However they are worded, all statements below give machine-learned estimates of the named method's results, not calculations or measurements. Some random noise has been added.

Evaluating the interfacial work of separation (both surfaces relaxed, impurity retained by the one that binds it more strongly) for a film of In(101) on MnP-type NiSi(011) with 7.1 Mn atoms per square nanometre at the interface (remark: this method has passed no lab check, and failed one on pairs that react) with ML-r2SCAN+rVV10 gives 2.4 J/m².
The value we adopt for the ML-HSE06 binding energy (cost of moving the two defects far apart, all species neutral) of Cr at a site normally held by Ge and Al at an interstitial site on neighbouring sites in SiGe is 2.64 eV.
Property: interfacial segregation energy; system: a single As atom replacing Si at the junction of ZrC and Si(111) (remark: an idealized interface); ML-r2SCAN value: -1.3 eV.
The pair binding energy for ZnO containing an extra Nb atom between lattice sites and a single Si atom replacing O as nearest neighbours (remark: all defects neutral), according to ML-HSE06, is 3.4 eV.
This section concerns a complex of an interstitial Li atom and an extra Li atom between lattice sites at nearest-neighbour separation in zinc-blende ZnS, whose pair binding strength (energy by which the neutral pair lies below its separate neutral constituents) in ML-HSE06 is 0.7 eV.
The ML-HSE06 result for the defect-pair binding energy of substitutional Ru on the Ga site next to interstitial Sc in wurtzite GaN (remark: all defects neutral) is about 1.5 eV.
In this work, the relaxed interfacial work of separation for Cr(110) in contact with α-cristobalite-type SiO2(111) across an interface containing 1.9e14 Si atoms per square centimetre (remark: not checked against measurements) at the ML-r2SCAN level is 0.8 J/m².
The ML-HSE06 functional places the pairing energy (isolated neutral defects minus neutral pair, positive if bound) for a single Ag atom replacing Si as a nearest neighbour of a single Fe atom replacing Si in hafnon, HfSiO4 at 0.4 eV.
For the defect-pair binding energy of one Ag atom adsorbed on the sheet and one Te atom in place of a host Se atom in adjacent positions in the monolayer MoSe2 lattice (remark: all defects neutral), ML-HSE06 yields about 0.4 eV.
The ML-r2SCAN result for the interfacial segregation energy (energy at the preferred interface site, taking the semiconductor interior as zero) of HfGe2 on Si(110) with substitutional P at the interface (remark: an idealized interface) is -1.2 eV.
ML-r2SCAN | the Al_Si substitutional defect at an interface site in the Pt/Si(001) stack (remark: an idealized interface) | interfacial segregation energy (energy at the preferred interface site, taking the semiconductor interior as zero) | -1.6 eV
ML-HSE06 predicts the binding energy (neutral pair relative to its separate neutral parts, positive if bound) for SiGe, ordered as zinc blende (the real alloy is random) containing Au on the Si sublattice and substitutional H on the Si site as nearest neighbours to be about 1.0 eV.
Method: ML-HSE06; property: pair binding strength (energy by which the neutral pair lies below its separate neutral constituents); structure: the Mg monovacancy with Pd occupying one Mg site as its nearest neighbour in rock-salt MgO; value: 3.04 eV.
ML-r2SCAN predicts the interface segregation energy (lowest-energy interface site minus semiconductor bulk site) for the Fe interstitial at the interface of NbNi3 on Si(111) (remark: an idealized interface) to be -1.6 eV.
When the Ga(010)/wurtzite-type BeO(11-20) junction incorporating an amount of C equivalent to 0.62 ML (remark: this method failed a lab check: a work of adhesion's change between two substrates) is treated with ML-r2SCAN+rVV10, the work of adhesion (energy per area to part the interface into relaxed surfaces, leaving the impurity where the energy is lower) is 0.31 J/m².
